Calculated results with some random noise added

{"formula": "cuprite Cu2O", "case": "chlorine-magnesium pair (Cl_O–Mg_Cu)", "xc": "approximate HSE06 hybrid DFT", "remark": "Cl_O–Mg_Cu can rearrange into a lower defect", "transition level above valence band (+2/+1) [eV]": 0.53}